| Compound | Symmetry | Method | m$_{e}$* [mₑ] |
|---|---|---|---|
| Sc$_{2}$S$_{3}$ | P2$_{1}$/m | ML-r2SCAN | 0.91 |
| Fr2Be3Se4 | Ibam | ML-r2SCAN | 0.43 |
| CuNbF$_{6}$ | P$\bar{1}$ | ML-r2SCAN | 6.4 |
| Rb$_{2}$BaPaGe$_{2}$Br$_{12}$ | P2$_{1}$2$_{1}$2$_{1}$ | ML-r2SCAN+rVV10 | 18.6 |
| C$_{7}$H$_{7}$LaN$_{2}$O$_{8}$ | P6$_{3}$/m | ML-r2SCAN+rVV10 | 7.1 |
| RhAsSe4 | P-1 | ML-r2SCAN+rVV10 | 0.75 |
| Ba$_{7}$SrCa$_{4}$W$_{4}$O$_{24}$ | Fm$\bar{3}$m | ML-r2SCAN+U | 1.08 |
| AgGeAs$_{2}$O$_{7}$ | C2 | ML-r2SCAN | 1.04 |
| Sr$_{2}$AlMoO$_{6}$ | C2/m | ML-r2SCAN+U | 1.42 |
| KLiY$_{2}$F$_{8}$ | Cmcm | ML-r2SCAN | 0.75 |
| BeTi$_{3}$O$_{6}$ | Cmmm | ML-r2SCAN | 2.68 |
| AgCd2LaO4 | I-42m | ML-HSE06 with spin–orbit coupling | 0.30 |